Approximate values from a learned model (not calculations).

Formula	Space group	System	Method	Ionization potential [eV]
La2 O5 Zr1	Cmcm, No. 63	(150) face	ML-DFT (r2SCAN)	5.21
Ba1 Ni1 O1 S1	P63mc, No. 186	(21-30) face	ML-r²SCAN+rVV10	3.61
Ca1 Se2 Sn1	R-3m, No. 166	(01-15) face	ML-r²SCAN+rVV10	4.19
LiLuO2	I41/amd	(001) surface	ML-DFT (r2SCAN)	4.22